Output of a DFT surrogate for known or invented materials (not first-principles results):

When NaZr3Ga6 (R-3) is calculated with ML-hybrid DFT (HSE06), the estimated bandgap energy is 0.00 eV.
We ran ML-hybrid DFT (HSE06) on Co<sub>2</sub>CrZn<sub>14</sub>SrO<sub>19</sub> (P-1, #2) and found that its estimated bandgap energy is 1.11 eV.